A fitted model's guesses

ML-r²SCAN+rVV10 run on Ni₄TaP₂ (space group P4₂/mnm) finished: formation energy from the elements = -0.64 eV/atom
ML-HSE06 run on AgYBaTe₃ (space group Cmcm), zirconium-for-yttrium substitution (remark: further charges may be stable) finished: (+/0) donor level above the valence band = 0.87 eV
ML-r2SCAN run on V4SPt5 (space group P-1) finished: formation energy from the elements = -0.62 eV/atom
ML-r2SCAN run on Au₉Cu₄Al₃Eu₈ (space group R3̄m) finished: bulk modulus B0 = 66 GPa
ML-r2SCAN run on face-centered cubic Au, Cu in dilute solid solution finished: E_sol relative to the pure solute element = 0.02 eV
ML-r2SCAN run on Al₂SeO₆ (101) surface (space group Pnnm), from the bulk band edges finished: IP = 7.94 eV
ML-r2SCAN run on Nb₄TaCu₁₅S₂₀ (110) surface (space group P4̄2m) finished: E_surf = 0.58 J/m2
ML-r²SCAN with HSE06 band edges run on AlIn₃As₄ (space group P4̄3m), vacancy on the indium sublattice, optimal growth conditions for forming the defect (remark: further charges may be stable) finished: formation energy with the Fermi level at midgap = 2.71 eV
ML-r²SCAN+rVV10 run on MoC₃O₃I₂ (space group C222₁) finished: electron effective mass m* = 2.9 m0
ML-r²SCAN with HSE06 band edges run on AlN(0001) with a Ca overlayer (remark: this method failed a lab check) finished: Ec − EF at the interface = 2.29 eV
ML-r²SCAN+rVV10 with HSE06 band edges run on Ir₂Si(010)/Ca₃WO₆(010), fit 3 (remark: this method failed a lab check) finished: Ec − EF at the interface = 0.85 eV
ML-r2SCAN run on Nb₁₂CrO₁₂ (space group Im3̄m) finished: formation energy from the elements = -2.04 eV/atom
ML-r²SCAN with HSE06 band edges run on In₂AsP(001) with a LaPb₃ overlayer (remark: this method failed a lab check) finished: Ec − EF at the interface = -0.36 eV
ML-r2SCAN run on SnCu₂Pr₂ (space group P4/mbm) finished: bulk modulus B0 = 70 GPa
ML-r2SCAN run on RbLi3S2 (space group P-3m1), (01-11) surface finished: IP = 3.99 eV
ML-r²SCAN with HSE06's shift run on a-SiTeS (atomic ratio Si:Te:S = 22:27:51) (remark: a learned potential made the glass; this method failed a lab check) finished: estimated Tauc band gap = 1.18 eV